Read every value below as a machine-learned estimate of what the stated method would give, not as a calculation or measurement. Some random noise has been added.

Here the separation energy per unit area (after relaxation, impurity kept on the side that minimizes the energy) for Sb(0001) deposited over Cl at a dose of 6.8e14 cm^-2 on RuB2(110) (ruthenium diboride structure) (remark: not checked against measurements) is given by surrogate r2SCAN as about 0.09 J/m².
Surrogate r2SCAN segregation energy (negative when the best interface site is more stable than a site inside the semiconductor) for one B atom in an interstitial position at the boundary between Si(001) and a film of HfGe2 (remark: an idealized interface): -2.9 eV.
Applied to the Ni_i defect at the interface between Ti5Si3 and Ge(110) (remark: an idealized interface), surrogate r2SCAN gives the dopant segregation energy (best interface site relative to the semiconductor interior, negative if the interface is preferred) as -2.9 eV.
In this work, the best-site segregation energy for an extra O atom between lattice sites in the interfacial region of La/Si(110) (remark: an idealized interface) at the surrogate r2SCAN level is -2.16 eV.
The value we adopt for the surrogate r2SCAN interface segregation energy (referenced to the dopant inside the semiconductor, negative if the best interface site attracts it) of the Cu interstitial at the interface of amorphous Y0.8Ta0.2O1.7 on SiGe3(001) (remark: an idealized interface; a learned potential made the glass) is about -0.4 eV.
At the surrogate r2SCAN level, the best-site segregation energy for Ge substituting for Si where amorphous Ga2O3 meets Si(001) (remark: an idealized interface; a learned potential made the glass) is about -0.3 eV.
Surrogate r2SCAN best-site segregation energy for Zn occupying one Si site at the interface that Si(001) forms with Sn (remark: an idealized interface): -2.14 eV.
The surrogate HSE06 number for the pair binding energy (neutral charge states, negative if unbound) of the Sb_S substitutional defect and an added Au atom on top of the layer side by side in monolayer WS2 is 0.71 eV.
The table lists the surrogate r2SCAN dopant segregation energy (best interface site relative to the semiconductor interior, negative if the interface is preferred) for one Li atom in an interstitial position at the interface of Si(001) with an overlayer of K (bcc) (remark: an idealized interface) as about -0.4 eV.
Evaluating the separation energy per unit area (after relaxation, impurity kept on the side that minimizes the energy) for an overlayer of Au(111) on rock salt-type TiN(001) with 7.8e14 atoms/cm² of N at the buried interface (remark: this method has passed no lab check, and failed one on pairs that react) with surrogate r2SCAN+rVV10 gives about 0.3 J/m2.
Using surrogate HSE06, we find that the neutral-pair binding energy for the first-neighbour pair formed by an interstitial Ti atom and a single Se atom replacing O in ZrSiO4 (I41/amd) is 0.4 eV.
Question: For a defect pair in SiGe, ordered as zinc blende (the real alloy is random) with a single vanadium atom replacing Si next to Au substituting for Ge, what is the binding energy (cost of moving the two defects far apart, all species neutral) in surrogate HSE06? Answer: 1.1 eV.
When one P atom in place of a host Ge atom at the interface of Ge(111) with an overlayer of La (remark: an idealized interface) is treated with surrogate r2SCAN, the segregation energy (minimum dopant energy over interface sites minus its energy within the semiconductor) is about -2.68 eV.
The surrogate HSE06 result for the binding energy (drop in energy from two distant neutral defects to one neutral pair) of the first-neighbour pair formed by As occupying one P site and one As atom in place of a host Ga atom in zinc-blende GaP is 0.3 eV.
Q: What is the surrogate HSE06 binding energy (drop in energy from two distant neutral defects to one neutral pair) for a single H adatom immediately neighbouring the Sb_S substitutional defect in monolayer WS2? A: 2.16 eV.
Surrogate HSE06 defect-pair binding energy (all species neutral, positive for attraction) for the Ag interstitial with the Zr_Si substitutional defect as its nearest neighbour in SiGe (F-43m): 1.9 eV.
